- Cr (110)/1L-WS$_2$ contact: ML-r²SCAN+rVV10 rigid work of separation 1.73 J/m2
- Co (10$\bar{1}$0)/1L-BiOCl contact: ML-r²SCAN+rVV10 rigid work of separation 0.54 J/m2
- TiN (110)/1L-ZrSe$_2$ contact: ML-r²SCAN+rVV10 rigid work of separation 1.49 J/m2
- Mo (100)/1L-α-In$_2$Se$_3$ (tetrahedral In down) contact: ML-r²SCAN+rVV10 rigid work of separation 5.44 J/m2
- Rh (100)/1L-InSe contact: ML-r²SCAN+rVV10 rigid work of separation 1.89 J/m2
- RhTe$_2$/1L-HfSe$_2$ contact: ML-r²SCAN+rVV10 rigid work of separation 0.28 J/m2
- monolayer GaTe on Ni(111): ML-r²SCAN+rVV10 rigid work of separation 1.14 J/m2
- Ti (0001)/1L-Sb$_2$Te$_3$ contact: ML-r²SCAN+rVV10 rigid work of separation 4.03 J/m2
- VN (100)/1L-WS$_2$ contact: ML-r²SCAN+rVV10 rigid work of separation 0.57 J/m2
- VN (100)/1L-α-In$_2$Se$_3$ (tetrahedral In down) contact: ML-r²SCAN+rVV10 rigid work of separation 0.42 J/m2
- monolayer Bi2Te3 on Sb(01-12): ML-r²SCAN+rVV10 rigid work of separation 0.34 J/m2
- ZrSiSe/1L-BiOBr contact: ML-r²SCAN+rVV10 rigid work of separation 0.22 J/m2